Values estimated by a neural network for possibly hypothetical materials:

[ML-r2SCAN] Y19Al14Ga4Fe6 (space group Im-3): shear modulus = 46.6 GPa
[ML-r2SCAN+rVV10] CeTh₃C₄ (space group P4/mmm, no. 123): shear modulus = 70 GPa